These calculated values have been blurred a little, so none is exact

Formula & Space group & System & Functional & Remark & Result \\
\hline
beta-Ga$_{2}$O$_{3}$ & - & complex of a C-on-O substitution and an Al-on-Ga substitution ($\mathrm{C_{O}}$–$\mathrm{Al_{Ga}}$) & approximate HSE06 hybrid DFT & - & binding energy E$_{b}$ (energy released on pairing) for $\mathrm{Al_{Ga}}^{0}$ + $\mathrm{C_{O}}^{0}$ ⇌ ($\mathrm{Al_{Ga}}$–$\mathrm{C_{O}}$)$^{0}$ -0.69 eV \\
4H-SiC & - & complex of an O-on-C substitution and a Be-on-Si substitution ($\mathrm{O_{C}}$–$\mathrm{Be_{Si}}$) & approximate HSE06 hybrid DFT & - & binding energy E$_{b}$ (energy released on pairing) for $\mathrm{Be_{Si}}^{2-}$ + $\mathrm{O_{C}}^{2+}$ ⇌ ($\mathrm{Be_{Si}}$–$\mathrm{O_{C}}$)$^{0}$ 3.27 eV \\
bixbyite In$_{2}$O$_{3}$ & Ia$\bar{3}$, no. 206 & complex of a vacancy on the O sublattice and a Ga-on-In substitution ($\mathrm{V_{O}}$–$\mathrm{Ga_{In}}$) & approximate HSE06 hybrid DFT & - & binding energy E$_{b}$ (energy released on pairing) for neutral pair from neutral constituents -0.05 eV \\
cubic CaF$_{2}$ & - & complex of an Y-on-Ca substitution and a Na-on-Ca substitution ($\mathrm{Y_{Ca}}$–$\mathrm{Na_{Ca}}$) & approximate HSE06 hybrid DFT & the host may rearrange around Na_Ca–Y_Ca(-2); the host may rearrange around Y_Ca(-1) & binding energy E$_{b}$ (energy released on pairing) for $\mathrm{Na_{Ca}}^{-}$ + $\mathrm{Y_{Ca}}^{-}$ ⇌ ($\mathrm{Na_{Ca}}$–$\mathrm{Y_{Ca}}$)$^{2-}$ -0.31 eV \\
diamond cubic Si & Fd-3m & Au on Si's site next to interstitial vanadium (V, which isn't a vacancy) & approximate HSE06 hybrid DFT & - & binding energy E$_{b}$ (energy released on pairing) for $\mathrm{Au_{Si}}^{-}$ + $\mathrm{vanadium_{i}}^{0}$ ⇌ ($\mathrm{Au_{Si}}$–$\mathrm{vanadium_{i}}$)$^{-}$ 2.26 eV \\
low quartz (SiO$_{2}$) & - & complex of an O self-interstitial and an O self-interstitial ($\mathrm{O_{i}}$–$\mathrm{O_{i}}$) & approximate HSE06 hybrid DFT & - & (2-/-) charge transition level above the VBM 6.03 eV \\
HfO2 & Pca21 & Sr on Hf's site next to Sr on Hf's site & approximate HSE06 hybrid DFT & - & binding energy E$_{b}$ (energy released on pairing) for $\mathrm{Sr_{Hf}}^{2-}$ + $\mathrm{Sr_{Hf}}^{0}$ ⇌ ($\mathrm{Sr_{Hf}}$–$\mathrm{Sr_{Hf}}$)$^{2-}$ 0.8 eV \\
cubic Sc2O3 & Ia-3 & N on O's site next to Zr on Sc's site & approximate HSE06 hybrid DFT & - & (2-/0) charge transition level above the VBM 5.97 eV \\
zircon-type HfSiO$_{4}$ & - & oxygen–hafnium divacancy ($\mathrm{V_{O}}$–$\mathrm{V_{Hf}}$) & approximate HSE06 hybrid DFT & the host may rearrange around v_Hf–v_O(+3); v_Hf–v_O(+3) may not be converged; the host may rearrange around v_Hf–v_O(+2) & (2+/3+) charge transition level below the CBM 7.06 eV \\
baddeleyite (ZrO$_{2}$) & - & complex of a N-on-O substitution and a Ga-on-Zr substitution ($\mathrm{N_{O}}$–$\mathrm{Ga_{Zr}}$) & approximate HSE06 hybrid DFT & Ga_Zr–N_O(+6) may not be converged & (4+/6+) charge transition level below the CBM 5.27 eV \\
rutile SnO2 & P42/mnm & In on Sn's site next to interstitial H & approximate HSE06 hybrid DFT & - & binding energy E$_{b}$ (energy released on pairing) for $\mathrm{In_{Sn}}^{0}$ + $\mathrm{H_{i}}^{+}$ ⇌ ($\mathrm{In_{Sn}}$–$\mathrm{H_{i}}$)$^{+}$ 0.63 eV \\
alpha-Al$_{2}$O$_{3}$ & - & complex of a H interstitial and a vacancy on the O sublattice ($\mathrm{H_{i}}$–$\mathrm{V_{O}}$) & approximate HSE06 hybrid DFT & the atom fills the vacancy & binding energy E$_{b}$ (energy released on pairing) for $\mathrm{V_{O}}^{0}$ + $\mathrm{H_{i}}^{+}$ ⇌ ($\mathrm{V_{O}}$–$\mathrm{H_{i}}$)$^{+}$ 3.31 eV \\
zinc blende GaAs & - & complex of Ga on the As site and a C-on-As substitution ($\mathrm{Ga_{As}}$–$\mathrm{C_{As}}$) & approximate HSE06 hybrid DFT & - & binding energy E$_{b}$ (energy released on pairing) for $\mathrm{C_{As}}^{-}$ + $\mathrm{Ga_{As}}^{0}$ ⇌ ($\mathrm{C_{As}}$–$\mathrm{Ga_{As}}$)$^{-}$ 0.09 eV \\
β-Si$_{3}$N$_{4}$ & - & complex of Si on the N site and an Al-on-Si substitution ($\mathrm{Si_{N}}$–$\mathrm{Al_{Si}}$) & approximate HSE06 hybrid DFT & - & (0/2+) charge transition level above the VBM 1.57 eV \\
HfZrO4 & Pc & C on O's site next to Sc on Hf's site, an ordered alloy & approximate HSE06 hybrid DFT & - & (3-/-) charge transition level above the VBM 3.43 eV \\
BN & F$\bar{4}$3m, no. 216 & complex of a Be-on-B substitution and a Be-on-B substitution ($\mathrm{Be_{B}}$–$\mathrm{Be_{B}}$) & approximate HSE06 hybrid DFT & - & (2-/-) charge transition level above the VBM 0.99 eV \\
cubic CeO$_{2}$ & - & vacancy on the O sublattice ($\mathrm{V_{O}}$) & approximate HSE06 hybrid DFT & a lower state of v_O(0) may be missing; a lower state of v_O(+1) may be missing & (0/+) charge transition level above the VBM 2.86 eV \\
wurtzite GaN & - & complex of a F-on-N substitution and a Cd-on-Ga substitution ($\mathrm{F_{N}}$–$\mathrm{Cd_{Ga}}$) & approximate HSE06 hybrid DFT & - & binding energy E$_{b}$ (energy released on pairing) for $\mathrm{Cd_{Ga}}^{-}$ + $\mathrm{F_{N}}^{2+}$ ⇌ ($\mathrm{Cd_{Ga}}$–$\mathrm{F_{N}}$)$^{+}$ 1.61 eV \\
C & Fd$\bar{3}$m, no. 227 & complex of a C self-interstitial and a substitutional Ge atom ($\mathrm{C_{i}}$–$\mathrm{Ge_{C}}$) & approximate HSE06 hybrid DFT & - & binding energy E$_{b}$ (energy released on pairing) for $\mathrm{Ge_{C}}^{0}$ + $\mathrm{C_{i}}^{0}$ ⇌ ($\mathrm{Ge_{C}}$–$\mathrm{C_{i}}$)$^{0}$ 1.47 eV \\
Si2N2O & Cmc21 & vacancy of O next to a vacancy of O & approximate HSE06 hybrid DFT & - & binding energy E$_{b}$ (energy released on pairing) for $\mathrm{V_{O}}^{-}$ + $\mathrm{V_{O}}^{-}$ ⇌ ($\mathrm{V_{O}}$–$\mathrm{V_{O}}$)$^{2-}$ 0.63 eV \\
cubic Y2O3 & Ia-3 & N on O's site next to interstitial H & approximate HSE06 hybrid DFT & the host may rearrange around N_O–H_i(+5); N_O–H_i(+5) may not be converged & (4+/5+) charge transition level above the VBM 1.56 eV \\
w-AlN & - & complex of a Hf-on-Al substitution and a Ge-on-Al substitution ($\mathrm{Hf_{Al}}$–$\mathrm{Ge_{Al}}$) & approximate HSE06 hybrid DFT & - & binding energy E$_{b}$ (energy released on pairing) for $\mathrm{Ge_{Al}}^{-}$ + $\mathrm{Hf_{Al}}^{0}$ ⇌ ($\mathrm{Ge_{Al}}$–$\mathrm{Hf_{Al}}$)$^{-}$ 1.36 eV \\
2H-WS$_{2}$ & P6$_{3}$/mmc, no. 194 & complex of a Mo-on-W substitution and a Cl-on-S substitution ($\mathrm{Mo_{W}}$–$\mathrm{Cl_{S}}$) & approximate HSE06 hybrid DFT & at or just beyond a band edge in HSE06 & (-/0) charge transition level above the VBM 1.19 eV \\
fcc Ag & - & diffusion of Ag-site Ru via Ag vacancies & approximate r2SCAN meta-GGA & - & energy barrier for three-dimensional migration 0.68 eV \\
InGaZnO$_{4}$ & P2/m, no. 10 & complex of a Sn-on-In substitution and a N-on-O substitution ($\mathrm{Sn_{In}}$–$\mathrm{N_{O}}$), modeled as an ordered alloy & approximate HSE06 hybrid DFT & - & (0/+) charge transition level above the VBM 0.88 eV \\
MgO & Fm$\bar{3}$m, no. 225 & complex of a N-on-O substitution and a N-on-O substitution ($\mathrm{N_{O}}$–$\mathrm{N_{O}}$) & approximate HSE06 hybrid DFT & - & binding energy E$_{b}$ (energy released on pairing) for $\mathrm{N_{O}}^{-}$ + $\mathrm{N_{O}}^{-}$ ⇌ ($\mathrm{N_{O}}$–$\mathrm{N_{O}}$)$^{2-}$ -0.67 eV \\
zinc blende CdTe & - & complex of a H interstitial and an In-on-Cd substitution ($\mathrm{H_{i}}$–$\mathrm{In_{Cd}}$) & approximate HSE06 hybrid DFT & - & binding energy E$_{b}$ (energy released on pairing) for E$_{F}$ at the CBM 0.79 eV \\
rock salt TaC & - & diffusion of Ta-site Ti via Ta vacancies & approximate r2SCAN meta-GGA & The lowest form has the vacancy as far from the guest as the definition allows, so they may repel, and be kept together only by the definition & energy barrier for three-dimensional migration 5.05 eV \\
zinc-blende GaP & F-43m & N on P's site next to O on P's site & approximate HSE06 hybrid DFT & - & binding energy E$_{b}$ (energy released on pairing) for neutral pair from neutral constituents 0.63 eV \\
zinc-blende ZnS & F-43m & interstitial H next to interstitial H & approximate HSE06 hybrid DFT & - & binding energy E$_{b}$ (energy released on pairing) for $\mathrm{H_{i}}^{+}$ + $\mathrm{H_{i}}^{+}$ ⇌ ($\mathrm{H_{i}}$–$\mathrm{H_{i}}$)$^{2+}$ 0.01 eV \\
wurtzite ZnO & - & $\mathrm{Pd_{i}}$ diffusion, q = +1, unpaired electrons: 1 & approximate HSE06 hybrid DFT & - & E$_{m}$ in the (0 0 1) plane 0.45 eV \\
Cu2O & Pn-3m & N on O's site next to a vacancy of O & approximate HSE06 hybrid DFT & - & (-/0) charge transition level above the VBM 0.62 eV \\